Fm-3m Ag(100) on Fm-3m NaCl(100), fit 2 was studied in ML-r2SCAN+rVV10 (remark: this method failed a lab check), where its work of interfacial separation equals 0.38 J m-2.
TaSn2 on ZnSe(001) was studied in ML-r2SCAN with HSE06 band edges (remark: this method failed a lab check), where its n-type Schottky barrier equals 1.19 eV.